BaScMnAgSeS3 [Cmcm] by ML-DFT (r2SCAN) -> conduction-band effective mass 1.40 m₀
La3Y3Hf10N18O2 [P-1] by ML-DFT (r2SCAN) -> conduction-band effective mass 0.64 m₀
C21H14Mg2O [P21] by ML-r²SCAN+rVV10 -> conduction-band effective mass 5.2 m₀
HN3O8 [P21/c] by ML-r²SCAN+rVV10 -> conduction-band effective mass 9.7 m₀